Surrogate-model predictions for possibly hypothetical materials (not calculations).

BGa₆Ru₆Si₃Sn₃ (Cmmm)
functional: ML-DFT-r2SCAN
ω_p,min: 1.53 eV

CrGaTa (Pnma)
functional: ML-DFT-r2SCAN
ω_p,min: 1.91 eV

CuGeAsTe (C2/m)
functional: ML-DFT-r2SCAN
ω_p,min: 1.27 eV

NO₂Pt₃ (Fddd)
functional: ML-DFT-r2SCAN
ω_p,min: 1.42 eV

Ga₈La₃Pt₃ (C2/m)
functional: ML-DFT-r2SCAN
ω_p,min: 2.34 eV

MgTe₄Zr₃ (Amm2)
functional: ML-DFT-r2SCAN
ω_p,min: 0.98 eV

As₂C₆Nb₄Ta₈V (Cmcm)
functional: ML-DFT-r2SCAN
ω_p,min: 2.66 eV

B₁₂NbScSeVZr₂ (P3̄)
functional: ML-DFT-r2SCAN
ω_p,min: 2.45 eV

Al₅IrPt₄ (P4/mmm)
functional: ML-DFT-r2SCAN
ω_p,min: 5.72 eV

Sc₃Se₂Sn (Immm)
functional: ML-DFT-r2SCAN
ω_p,min: 3.42 eV

CaIn₃Y₂ (P4/mmm)
functional: ML-DFT-r2SCAN
ω_p,min: 3.10 eV

Ni₅TaTe₂ (I4/mmm)
functional: ML-DFT-r2SCAN
ω_p,min: 1.13 eV

CrTa₂Zn (R3̄c)
functional: ML-DFT-r2SCAN
ω_p,min: 2.32 eV

MgPb₃Ti₅ (P6₃/mcm)
functional: ML-DFT-r2SCAN
ω_p,min: 1.57 eV

Nb₃Ni₈Sc (R3m)
functional: ML-DFT-r2SCAN
ω_p,min: 2.36 eV

Ga₃RuZr₃ (C2/m)
functional: ML-DFT-r2SCAN
ω_p,min: 2.00 eV

Ga₂Pd₄Zr₃ (C2/m)
functional: ML-DFT-r2SCAN
ω_p,min: 2.58 eV

Ba₂Pt₇Zn₁₂ (P6̄)
functional: ML-DFT-r2SCAN
ω_p,min: 2.97 eV

CCo₆P₃Ru₂ (Cmcm)
functional: ML-DFT-r2SCAN
ω_p,min: 1.63 eV

Au₃Ca₄Pt (Pmm2)
functional: ML-DFT-r2SCAN
ω_p,min: 3.41 eV

Au₄Sr₃Zn₂ (C2/m)
functional: ML-DFT-r2SCAN
ω_p,min: 3.61 eV

AsCrLuO (Pmc2₁)
functional: ML-DFT-r2SCAN
ω_p,min: 0.49 eV

Ag₆BaMg₄ (P6̄)
functional: ML-DFT-r2SCAN
ω_p,min: 4.31 eV

Co₄OTi₅ (Immm)
functional: ML-DFT-r2SCAN
ω_p,min: 1.93 eV